Predictions of a model fitted to DFT for materials that may not exist (not calculations):

Crystal	Space group	Method	ion-clamped dielectric constant
cubic KBaHgAs (potassium barium mercury arsenide)	F-43m, #216	ML-DFT (r2SCAN)	12.6